tetragonal ZnF<sub>2</sub>(110) with a cubic SiGe(110) overlayer / ML-r2SCAN+rVV10 with HSE06 band edges / valence band offset E<sub>v</sub>(film) − E<sub>v</sub>(substrate): 4.97 eV
Fe<sub>13</sub>GeO<sub>12</sub> (Cm) / ML-r2SCAN / estimated E<sub>g</sub>: 0.06 eV
InGaAs (37.5% In)/InAsP (68.75% P), (001) orientation, at the in-plane lattice constant of InP / ML-HSE06 with spin–orbit coupling (remark: this method failed a lab check) / valence band offset E<sub>v</sub>(first layer) − E<sub>v</sub>(second layer): 0.28 eV
Na<sub>18</sub>CaCuNi<sub>5</sub>F<sub>32</sub> (P2/m) / ML-r2SCAN+U / m<sub>h</sub>*: 30.2 m₀